Machine-learning estimates, not calculations

Compound	Theory	Remark	Work of separation W_sep [J/m2]
Cu2HgSiS4(010) (Pmn21) on Cu2MgSiS4(010) (Pmn21)	ML-r2SCAN+rVV10	-	0.77
Bi2Te2S(0001) (R-3m) on ZnPtF6(01-12) (R-3)	ML-r2SCAN+rVV10	-	0.32
Sc2Te3(001) (Fddd) on LiZnP(110) (F-43m)	ML-r2SCAN+rVV10	-	1
Pd3B(001) (Pnma) on MgCl2(0001) (P-3m1)	ML-r2SCAN+rVV10	this method failed a lab check: work of separation	0.3